Estimated by a model fitted to DFT

Calculations on Mg on Hf's site next to interstitial Co in monoclinic HfO2 (P21/c) with estimated DFT-HSE06 (remark: shallow levels aren't counted) yield an acceptor ionization energy (-/0) of 3.44 eV.